Estimated by a model fitted to DFT

Q: What does ML-predicted r2SCAN+rVV10 give for ZrSiO4(101) (zircon type) with a Ca(001) overlayer (remark: this method failed a lab check: a work of adhesion's change between two substrates)?
A: The work of separation is 1.65 J/m^2.

Task: estimate the ML-predicted r2SCAN+rVV10 result for Sc5Si3(10-10) on CdTe(110) (remark: this method failed a lab check: work of separation).
Answer: work of separation 1.53 J/m^2